Rough figures, taken from calculations and perturbed at random.

The approximate DFT-r2SCAN functional places the ΔE vs. main interface site (Si site, Si0.5Ge0.5 atomic layer 1) for Ga in place of Ge or Si at the interface of Si0.5Ge0.5 on Si(001) (1.69×10¹⁴ per cm²) (remark: the alloy is an ordered stand-in) at 0.08 eV.
Within the approximate DFT-r2SCAN approximation, the relative energy ΔE (substituting for As in GaAs atomic layer 7, main interface site = 0) for substitutional C on the As site at the AlAs/GaAs(001) interface (incorporated dose: 1.56x10^14 at/cm2) takes the value about 0.44 eV.
Modelling substitutional In on Ge or Si sites at the Si/Si0.75Ge0.25(001) heterointerface (incorporated dose: 1.66x10^14 at/cm2) (remark: the alloy is an ordered stand-in) with approximate DFT-HSE06, one finds that the energy relative to the main interface site (Si site, third atomic layer of Si0.75Ge0.25) is about -0.1 eV.
The energy at the P site in bulk In0.5Ga0.5P relative to the main interface site that approximate DFT-HSE06 assigns to substitutional Te on the P site at the In0.5Al0.5P/In0.5Ga0.5P(001) interface (incorporated dose: 1.55x10^14 at/cm2) is about 0.0 eV.
Based on approximate DFT-HSE06, the relative energy when substituting for Si in the bulk-like region of Si (main interface site = 0) for an interfacial N_Ge or N_Si defect in the Si0.5Ge0.5/Si(111) heterostructure (incorporated dose: 1.95x10^14 at/cm2) (remark: another sort of site lies lower; the alloy is an ordered stand-in) is estimated at 0.2 eV.
The approximate DFT-r2SCAN functional places the energy at the As site in bulk GaAs relative to the main interface site for nitrogen sitting on arsenic or phosphorus sites where the In0.5Ga0.5P layer meets the underlying GaAs(001) (incorporated dose: 1.56x10^14 at/cm2) at about 0.25 eV.
Property: relative energy when substituting for Si in the bulk-like region of Si (main interface site = 0); system: Zn replacing Ge or Si at the interface between Ge and the Si(110) substrate (incorporated dose: 1.59x10^14 at/cm2); approximate DFT-HSE06 value: about 0.85 eV.
The entry for magnesium sitting on gallium or indium sites where the In0.5Ga0.5P layer meets the underlying GaAs(001) (incorporated dose: 1.56x10^14 at/cm2) records the approximate DFT-HSE06 ΔE vs. main interface site (Ga site, In0.5Ga0.5P atomic layer 1) as -0.02 eV.
With the approximate DFT-HSE06 functional, the energy at the Ge site in bulk Si0.25Ge0.75 relative to the main interface site for Sb substituting for Ge or Si at the interface of Ge grown on Si0.25Ge0.75(001) (incorporated dose: 1.59x10^14 at/cm2) (remark: the alloy is an ordered stand-in) works out to about 0.0 eV.
Approximate DFT-r2SCAN puts the energy of an interstitial at the interface relative to the main interface site for Br as an interstitial at the interface of Si0.5Ge0.5 on Si(111) (1.95×10¹⁴ per cm²) (remark: another sort of site lies lower; the alloy is an ordered stand-in) at about 0.04 eV.
Next is manganese incorporated on aluminum, gallium or indium sites at the interface between In0.5Al0.5As and the In0.5Ga0.5As(001) substrate (incorporated dose: 1.44x10^14 at/cm2), where approximate DFT-r2SCAN puts the energy at the Al site in bulk In0.5Al0.5As relative to the main interface site at about 0.07 eV.
Note that the approximate DFT-r2SCAN energy of an interstitial at the interface relative to the main interface site for the Si0.5Ge0.5/Ge(001) interface containing Cu interstitials (incorporated dose: 1.55x10^14 at/cm2) (remark: another sort of site lies lower; the alloy is an ordered stand-in) is 0.04 eV.
As for the GaAs/Ge(110) interface containing H interstitials (incorporated dose: 1.46x10^14 at/cm2) (remark: another sort of site lies lower), the energy of an interstitial at the interface relative to the main interface site with approximate DFT-r2SCAN comes out at about 0.01 eV.
This section concerns substitutional Sb on the As site at the Al0.5Ga0.5As/GaAs(001) interface (incorporated dose: 1.56x10^14 at/cm2), whose ΔE vs. main interface site (As site, GaAs atomic layer 1) in approximate DFT-HSE06 is -0.02 eV.
